Estimates for ideal, clean interfaces

Bi₂O₂Se (101) [I4/mmm]/ScPO₄ (100) [I4₁/amd] / estimated r2SCAN+rVV10 / ideal work of separation (W_sep): 0.43 J/m^2
P63/mmc Ti(0001) on Pm-3m CsPbCl3(100) / estimated r2SCAN+rVV10 (remark: this method failed a lab check: work of separation) / ideal work of separation (W_sep): 2.14 J/m^2
YSi₂ (112̄0) [P6/mmm]/YbSi₂ (112̄0) [P6/mmm] / estimated r2SCAN+rVV10 / ideal work of separation (W_sep): 1.4 J/m^2
Ta (110) coating on Y₂Si₂O₇ (111) / estimated r2SCAN+rVV10 (remark: this method failed a lab check: a work of adhesion's change between two substrates) / separation work: 1.44 J/m^2
I4/mcm TiSb2(110) on Fm-3m NaBr(100) / estimated r2SCAN+rVV10 (remark: this method failed a lab check: work of separation) / ideal work of separation (W_sep): 0.28 J/m^2
TiSi₂ (010) [Cmcm]/Nb₅Se₄ (110) [I4/m] / estimated r2SCAN+rVV10 / ideal work of separation (W_sep): 2.32 J/m^2
CaTiSiO₅ (100) [P2₁/c]/CaAgAs (101̄0) [P6̄2m] / estimated r2SCAN+rVV10 / ideal work of separation (W_sep): 1.02 J/m^2
P-6m2 WC(10-10) on P63/mmc CaIn2P2(0001) / estimated r2SCAN+rVV10 (remark: this method failed a lab check: work of separation) / ideal work of separation (W_sep): 2.3 J/m^2
NbGe₂ (101̄0) [P6₂22]/Ta₂Si (101) [I4/mcm] / estimated r2SCAN+rVV10 / ideal work of separation (W_sep): 3.61 J/m^2
Nb₃B₄ (001) [Immm]/RuO₂ (100) [P4₂/mnm] / estimated r2SCAN+rVV10 / ideal work of separation (W_sep): 4.83 J/m^2
Na (110) [Im3̄m]/Zr₂Si (101) [I4/mcm] / estimated r2SCAN+rVV10 / ideal work of separation (W_sep): 1.07 J/m^2
Y(0001) on ZrO2(110) (polar orthorhombic hafnia structure) / estimated r2SCAN+rVV10 (remark: this method failed a lab check: a work of adhesion's change between two substrates) / separation work: 2.36 J/m^2
Co (0001) [P6₃/mmc]/LaSe (100) [Fm3̄m] / estimated r2SCAN+rVV10 / ideal work of separation (W_sep): 2.13 J/m^2
WSi₂ (101) [I4/mmm]/NdHg (110) [Pm3̄m] / estimated r2SCAN+rVV10 / ideal work of separation (W_sep): 2.54 J/m^2
NaTmS₂ (101̄4) [R3̄m]/SiS₂ (010) [Ibam] / estimated r2SCAN+rVV10 / ideal work of separation (W_sep): 0.29 J/m^2
Bi₂O₂Se (103) [I4/mmm]/Ge₂Sb₂Te₅ (0001) [P3̄m1] / estimated r2SCAN+rVV10 / ideal work of separation (W_sep): 0.37 J/m^2
CuAl (001) [C2/m]/CuAlTe₂ (110) [I4̄2d] / estimated r2SCAN+rVV10 (remark: this method failed a lab check: work of separation) / ideal work of separation (W_sep): 1.38 J/m^2
TaB₂ (0001) [P6/mmm]/Re (101̄0) [P6₃/mmc] / estimated r2SCAN+rVV10 / ideal work of separation (W_sep): 6.2 J/m^2
Cu₂ZnGeTe₄ (100) [I4̄]/ZnAl₂Te₄ (100) [I4̄] / estimated r2SCAN+rVV10 / ideal work of separation (W_sep): 1.65 J/m^2
Fm-3m PtSn2(111) on P-3m1 SrMg2Sb2(0001) / estimated r2SCAN+rVV10 (remark: this method failed a lab check: work of separation) / ideal work of separation (W_sep): 1.28 J/m^2
SrNb₄O₆ (001) [P4/mmm]/LaCuO₂ (011̄2) [R3̄m] / estimated r2SCAN+rVV10 (remark: this method failed a lab check: work of separation) / ideal work of separation (W_sep): 1.02 J/m^2
BaAgP (101̄0) [P6₃/mmc]/CdSe (110) [F4̄3m] / estimated r2SCAN+rVV10 / ideal work of separation (W_sep): 0.72 J/m^2
Cr₃Si (100) [Pm3̄n]/RhSi (110) [P2₁3] / estimated r2SCAN+rVV10 / ideal work of separation (W_sep): 4.18 J/m^2
SiTe₂ (0001) [P3̄m1]/CuAu₃ (111) [Pm3̄m] / estimated r2SCAN+rVV10 / ideal work of separation (W_sep): 1.03 J/m^2